Estimated by a model fitted to DFT

With surrogate HSE, we obtain for Na_Ge–O_i in rutile GeO2 a binding energy (positive if they attract) (between neutral defects) of 2.14 eV.